Surrogate-model predictions

ML-HSE06 run on θ-Al2O3, P_O-Si_Al complex (remark: shallow levels aren't counted) finished: +2/+1 level relative to the VBM = 1.75 eV
ML-predicted HSE06 run on monoclinic HfO2, N on the O sublattice and a single Na atom replacing Hf on neighbouring sites (remark: shallow levels aren't counted) finished: transition level above valence band (+2/+1) = 1.52 eV
surrogate HSE06 run on Hf0.5Zr0.5O2 in hafnia's polar orthorhombic form, with Hf and Zr in alternate (001) planes, single Cu atom replacing Zr paired with one Ti atom in place of a host Hf atom at nearest-neighbour distance (remark: shallow levels aren't counted) finished: transition level above valence band (+2/+1) = 0.44 eV
estimated HSE06 run on 4H-SiC, In on Si's site next to interstitial Ni (remark: shallow levels aren't counted) finished: location of ε(+1/0) above the valence band edge = 0.55 eV